Estimates from a network trained on simulations for materials that may not exist (not simulated directly).

| formula | space group | theory | remark | result |
|---|---|---|---|---|
| amorphous Ge24Te61S15 | - | ML-r2SCAN+D3 | a learned potential made the glass | energy of formation (E_form) 0.00 eV/atom |
| BaAl₂O₄ | Ama2, orthorhombic | ML-r2SCAN | - | ΔEf -3.31 eV/atom |